Machine-learning estimates, not calculations

| compound | theory | remark | work per unit area to separate the interface into two free surfaces [J/m^2] |
|---|---|---|---|
| cubic GeTe(110) with a RhTe(10-10) overlayer | ML-r2SCAN+rVV10 | this method failed a lab check: work of separation | 0.85 |
| NbSb2(20-1) with a TiRu(110) overlayer | ML-r2SCAN+rVV10 | - | 3.05 |
| YIr2(111) with a LaZn5(0001) overlayer | ML-r2SCAN+rVV10 | - | 3.76 |
| Ti5Si3(10-10) with a Ta6S(10-1) overlayer | ML-r2SCAN+rVV10 | - | 4.28 |
| NbIr(100) with a Ru(0001) overlayer | ML-r2SCAN+rVV10 | - | 4.83 |
| ScSe(100) with a Li(110) overlayer | ML-r2SCAN+rVV10 | - | 0.84 |
| Ho(10-10) with a V2B3(010) overlayer | ML-r2SCAN+rVV10 | - | 3.69 |
| Cr3Si(100) with a Co2MnGe(100) overlayer | ML-r2SCAN+rVV10 | - | 4.9 |